W(110) on C(0001) (graphite structure) was studied in ML-r2SCAN+rVV10 (remark: this method failed a lab check), where its work of adhesion (lesser of the work of separation and twice the metal surface energy) equals 0.8 J m⁻².

Within ML-r2SCAN+rVV10, a film of sodium(110) on V-terminated A15-structured trivanadium silicide (001) (remark: this method failed a lab check) is found to have a work of adhesion (lesser of the work of separation and twice the metal surface energy) of 0.5 J m⁻².